ML estimates.

amorphous 84GeO2–11TiO2–5SiO2 (mol%)
functional: ML-r²SCAN with HSE06's shift
remark: a learned potential made the glass; this method failed a lab check
refractive index at 633 nm: 1.664

amorphous 43.9HfO2–34.1ZrO2–11.6Al2O3–10.4Nb2O5 (mol%)
functional: ML-r²SCAN with HSE06's shift
remark: a learned potential made the glass; this method failed a lab check
refractive index at 633 nm: 2.098

amorphous Si0.64Hf0.36O0.38N1.08
functional: ML-r²SCAN with HSE06's shift
remark: a learned potential made the glass; this method failed a lab check
refractive index at 633 nm: 2.181

amorphous 52Ta2O5–37Nb2O5–11Bi2O3 (mol%)
functional: ML-r²SCAN with HSE06's shift
remark: a learned potential made the glass; this method failed a lab check
refractive index at 633 nm: 2.145

amorphous Sn73In19Ga8 oxide
functional: ML-r²SCAN with HSE06's shift
remark: a learned potential made the glass; this method failed a lab check
refractive index at 633 nm: 2.081

amorphous 75.8HfO2–18.6La2O3–5.6Ta2O5 (mol%)
functional: ML-r²SCAN with HSE06's shift
remark: a learned potential made the glass; this method failed a lab check
refractive index at 633 nm: 2.075

amorphous 44.2Ta2O5–32.7P2O5–23WO3 (mol%)
functional: ML-r²SCAN with HSE06's shift
remark: a learned potential made the glass; this method failed a lab check
refractive index at 633 nm: 1.879

amorphous Te45Hf29Mo13In13 oxide
functional: ML-r²SCAN with HSE06's shift
remark: a learned potential made the glass; this method failed a lab check
refractive index at 633 nm: 2.069

amorphous W0.71Ge0.29O1.971N0.493
functional: ML-r²SCAN with HSE06's shift
remark: a learned potential made the glass; this method failed a lab check
refractive index at 633 nm: 2.026

amorphous 83.5Al2O3–7.3MgO–9.2GeO2 (mol%)
functional: ML-r²SCAN with HSE06's shift
remark: a learned potential made the glass; this method failed a lab check
refractive index at 633 nm: 1.685

amorphous 51SiO2–49HfO2 (mol%)
functional: ML-r²SCAN with HSE06's shift
remark: a learned potential made the glass; this method failed a lab check
refractive index at 633 nm: 1.753

amorphous 33.3Al2O3–44.9ZrO2–19PbO–2.7Bi2O3 (mol%)
functional: ML-r²SCAN with HSE06's shift
remark: a learned potential made the glass; this method failed a lab check
refractive index at 633 nm: 2.009

amorphous 29Al2O3–37.4SiO2–33.5MgO (mol%)
functional: ML-r²SCAN with HSE06's shift
remark: a learned potential made the glass; this method failed a lab check
refractive index at 633 nm: 1.609

amorphous Sn49W40In11 oxide
functional: ML-r²SCAN with HSE06's shift
remark: a learned potential made the glass; this method failed a lab check
refractive index at 633 nm: 1.980

amorphous 82TiO2–11SnO2–7ZrO2 (mol%)
functional: ML-r²SCAN with HSE06's shift
remark: a learned potential made the glass; this method failed a lab check
refractive index at 633 nm: 2.367

amorphous Ge60B40 oxynitride with 16% N
functional: ML-r²SCAN with HSE06's shift
remark: a learned potential made the glass; this method failed a lab check
refractive index at 633 nm: 1.676

amorphous Fe79Ag21 oxide
functional: ML-r²SCAN with HSE06's shift
remark: a learned potential made the glass; this method failed a lab check
refractive index at 633 nm: 2.117

amorphous 94.2In2O3–5.8SiO2 (mol%)
functional: ML-r²SCAN with HSE06's shift
remark: a learned potential made the glass; this method failed a lab check
refractive index at 633 nm: 2.134

amorphous Zr61Ge20Ta19 oxide
functional: ML-r²SCAN with HSE06's shift
remark: a learned potential made the glass; this method failed a lab check
refractive index at 633 nm: 2.091

amorphous Mo66Nb25Bi9 oxide
functional: ML-r²SCAN with HSE06's shift
remark: a learned potential made the glass; this method failed a lab check
refractive index at 633 nm: 2.013

amorphous Al0.81Hf0.19O1.16N0.29
functional: ML-r²SCAN with HSE06's shift
remark: a learned potential made the glass; this method failed a lab check
refractive index at 633 nm: 1.875

amorphous 88.3ZnO–7.3Ta2O5–4.5Ga2O3 (mol%)
functional: ML-r²SCAN with HSE06's shift
remark: a learned potential made the glass; this method failed a lab check
refractive index at 633 nm: 2.023

amorphous Al0.5Zr0.24La0.19Hf0.07O0.845N0.54
functional: ML-r²SCAN with HSE06's shift
remark: a learned potential made the glass; this method failed a lab check
refractive index at 633 nm: 2.162

amorphous 92.3Al2O3–7.7TiO2 (mol%)
functional: ML-r²SCAN with HSE06's shift
remark: a learned potential made the glass; this method failed a lab check
refractive index at 633 nm: 1.709